However they are worded, all statements below give machine-learned estimates of the named method's results, not calculations or measurements. Some random noise has been added.

What does estimated r²SCAN+rVV10 give for the relaxed interfacial work of separation of the Pb (001)/N-terminated Ti$_{3}$AlN (001) interface after the addition of 4.5 atoms/nm² of Cl (remark: this method has passed no lab check, and failed one on pairs that react)? 0.5 J/m2.
Q: What is the estimated DFT-r2SCAN interfacial work of separation (both surfaces relaxed, impurity retained by the one that binds it more strongly) for an interface holding 4.2e14 atoms/cm² of N between Re (0001) and MoSi$_{2}$ (001) (remark: not checked against measurements)? A: 2.7 J/m2.
If you need the relaxed work of separation (impurity left on the energetically preferred surface) for the Pd (001)-on-RuO$_{2}$ (101) interface carrying a sheet density of 1.2e15 C atoms per cm² (remark: this method has passed no lab check, and failed one on pairs that react), estimated r²SCAN+rVV10 gives about 2.05 J/m2.
Our estimated r²SCAN+rVV10 estimate of the interfacial work of separation for the Ni (001)/TiN (001) stack with 2.5e14 O atoms per square centimetre between the layers (remark: this method has passed no lab check, and failed one on pairs that react) is 2.2 J/m2.
The relaxed work of separation (impurity left on the energetically preferred surface) obtained with estimated r²SCAN+rVV10 for TiAl (101) on ZrO2-terminated BaZrO$_{3}$ (001) with a sheet density of 8.0e14 C atoms per cm² trapped beneath the film (remark: this method failed a lab check: a work of adhesion's change between two substrates) is about 1.3 J/m2.
Applied to Bi (0001) on Ta-terminated Ta$_{2}$AlC (0001) with Cr at 9.8 atoms per nm² where the two meet (remark: not checked against measurements), estimated DFT-r2SCAN gives the separation energy per unit area (after relaxation, impurity kept on the side that minimizes the energy) as 2.4 J/m2.
If you need the relaxed work of separation (impurity left on the energetically preferred surface) for Ag (001) in contact with Ta-terminated Ta$_{2}$B (001) across an interface containing O at a coverage of 0.78 ML (remark: not checked against measurements), estimated DFT-r2SCAN gives 0.4 J/m2.
At the estimated r²SCAN+rVV10 level, the film-substrate work of separation (including relaxation, with the impurity remaining on the surface where it is more stable) for Ce (001) in contact with TaSi$_{2}$ (10$\bar{1}$1) across an interface containing 3.6 atoms/nm² of F (remark: this method has passed no lab check, and failed one on pairs that react) is 2.5 J/m2.
System: corundum-type In$_{2}$O$_{3}$ (0001) covered first with 3.8 B atoms per square nanometre and then with Ru (0001) (remark: this method failed a lab check: a work of adhesion's change between two substrates); functional: estimated r²SCAN+rVV10; relaxed work of adhesion: 2.4 J/m2.
In estimated DFT-r2SCAN, the impurity-modified work of separation associated with the Bi (0001)/Ta$_{2}$C (01$\bar{1}$2) interface with Cl at an areal density of 2.9 nm^-2 (remark: not checked against measurements) is 0.73 J/m2.
The entry for Na (110) bonded to Ru-terminated RuSi (111) with a sheet density of 2.7e14 B atoms per cm² in between (remark: not checked against measurements) records the estimated DFT-r2SCAN work of separation (relaxed, with the impurity staying on whichever surface gives the lower energy) as 1.1 J/m2.
The relaxed work of adhesion that estimated r²SCAN+rVV10 assigns to the interface between La (111) and Ti$_{2}$N (101) containing 5.3e14 F atoms per square centimetre (remark: this method has passed no lab check, and failed one on pairs that react) is about 1.9 J/m2.
For an overlayer of Ta (110) on WSi$_{2}$ (101) with 4.3 Cl atoms per square nanometre at the buried interface (remark: this method has passed no lab check, and failed one on pairs that react), the estimated r²SCAN+rVV10 relaxed separation work is 1.32 J/m2.
The estimated DFT-r2SCAN data give the separation energy per unit area (after relaxation, impurity kept on the side that minimizes the energy) for Sr-terminated SrMoO$_{3}$ (001) coated with Cu (001), with an amount of N equivalent to 0.62 ML at the boundary (remark: not checked against measurements) as about 0.1 J/m2.
